As for SI4, its ML-estimated melting point is 450 K.
The room-temperature ML-estimated fusion temperature of I2Pt comes to 624 K.